Surrogate-model predictions

Crystal; Theory; Remark; Result
Pmc2₁ AlGaN₂(010) [wurtzite (10-10)] grown on Pnma SrCaGe(100); estimated r2SCAN+rVV10; -; work of interfacial separation 1.8 J m⁻²
Im-3m Mo(110) grown on F-43m AgI(110); estimated r2SCAN+rVV10; this method failed a lab check: work of separation; work of interfacial separation 1.5 J m⁻²
Pm-3n Nb3Au(100) on I-42m Ag2ZnSnS4(001); estimated r2SCAN+rVV10; this method failed a lab check: work of separation; work of interfacial separation 3.1 J m⁻²
C2/m TaTe₂(20-1) grown on P6₃/mmc WSe₂(0001); estimated r2SCAN+rVV10; this method failed a lab check: work of separation; work of interfacial separation 0.3 J m⁻²
Pm-3m YPt₃(100) grown on P4/mmm FePt(101); estimated r2SCAN+rVV10; -; work of interfacial separation 3.4 J m⁻²
Au(111)/C-terminated ζ-Fe2N-structured W₂C(110); estimated r2SCAN+rVV10; this method has passed no lab check, and failed one on pairs that react; work of separation (WoS) 2.3 J m⁻²
Fm-3m Cu(100) grown on Fd-3m LaNi₂(111); estimated r2SCAN+rVV10; -; work of interfacial separation 2.7 J m⁻²
P4₂/nmc HgI₂(001) grown on P4₂/mnm MgH₂(110); estimated r2SCAN+rVV10; -; work of interfacial separation 0.2 J m⁻²
P6₃/mmc Ru(10-11) grown on C2/m TaTe₂(20-1); estimated r2SCAN+rVV10; -; work of interfacial separation 2 J m⁻²
P6₃/mmc VP(10-10) grown on Fd-3m ScNi₂(100); estimated r2SCAN+rVV10; -; work of interfacial separation 3.3 J m⁻²
Aem2 Ta₃S₂(010) grown on Fm-3m BaS(100); estimated r2SCAN+rVV10; this method failed a lab check: work of separation; work of interfacial separation 0.4 J m⁻²
Pnma PbBr₂(001) grown on P6₃/mmc BaAgSb(0001); estimated r2SCAN+rVV10; -; work of interfacial separation 0.8 J m⁻²